# Output of a DFT surrogate for materials that may not exist

Ca1 S2 Zn1 (Pmc21), indium-for-calcium substitution (In_Ca), Δμ at the growth limit of lowest defect ΔHf / ML-r²SCAN with HSE06 band edges (remark: further charges may be stable) / formation energy ΔEf with the Fermi level at the center of the bandgap 0.05 eV